ML estimates for possibly hypothetical materials:

According to ML-r2SCAN+rVV10, SrLaAgTeS2 in Cmcm, orthorhombic has an electron band mass of 1.03 m_e.

According to ML-r2SCAN+rVV10, K2ScMn3Te2S4 in P1 has an electron band mass of 3.9 m_e.

According to ML-DFT-r2SCAN, SrCa7Mn7F30 in I4_1/amd, tetragonal has an electron band mass of 0.63 m_e.

According to ML-r2SCAN+rVV10, CdMg2Se3 in Fdd2, orthorhombic has an electron band mass of 0.197 m_e.

At the ML-r2SCAN+U level, BaMnF4 in I4/mcm, tetragonal shows an electron band mass of 0.57 m_e.

At the ML-r2SCAN+rVV10 level, Mn2PoS6 in P-31m shows an electron band mass of 1.09 m_e.

According to ML-r2SCAN+rVV10, Rb2Ge3Br8 in C2/m, monoclinic has an electron band mass of 0.60 m_e.

According to ML-r2SCAN+rVV10, K2Re2S5 in R-3c, rhombohedral has an electron band mass of 2.39 m_e.

At the ML-r2SCAN+rVV10 level, Ge10F15Cl2B3Zn in P-1, triclinic shows an electron band mass of 1.19 m_e.

At the ML-DFT-r2SCAN level, Cs3CuWSeS4 in P21/m shows an electron band mass of 3.1 m_e.

According to ML-r2SCAN+rVV10, C12H7BrN2O2W in P-1, triclinic has an electron band mass of 6.0 m_e.

According to ML-r2SCAN+U+rVV10, Rh(N4Ga4)F·2H2O in P2_1/c, monoclinic has an electron band mass of 0.44 m_e.

According to ML-r2SCAN+rVV10, Cd2SnF6 in R-3m, rhombohedral has an electron band mass of 0.67 m_e.

According to ML-DFT-r2SCAN, SrLi3Hf2GaSe10 in Pnma, orthorhombic has an electron band mass of 0.74 m_e.

At the ML-r2SCAN+rVV10 level, C16H18ClTaO in P-1, triclinic shows an electron band mass of 11.5 m_e.

According to ML-DFT-r2SCAN, Na2TiGe3O9·H2O in P212121 has an electron band mass of 2.28 m_e.

According to ML-DFT-r2SCAN, Ca7Pu2MgN8 in P4/mmm, tetragonal has an electron band mass of 2.64 m_e.

According to ML-r2SCAN+rVV10, PbS2 in C2/c, monoclinic has an electron band mass of 0.32 m_e.

According to ML-r2SCAN+rVV10, C9H13ClN2O5 in P-1, triclinic has an electron band mass of 7.5 m_e.

At the ML-r2SCAN+rVV10 level, Rb5Nd10Te6P5S4 in P-1, triclinic shows an electron band mass of 0.60 m_e.

According to ML-DFT-r2SCAN, BaLaON in Pbcm, orthorhombic has an electron band mass of 0.58 m_e.

According to ML-DFT-r2SCAN, Ca2GeSnO6 in C2, monoclinic has an electron band mass of 0.41 m_e.

According to ML-DFT-r2SCAN, Sr5In2F16 in Ccce has an electron band mass of 0.72 m_e.

At the ML-r2SCAN+rVV10 level, C13H16FSb5O2Se2 in P-1, triclinic shows an electron band mass of 1.53 m_e.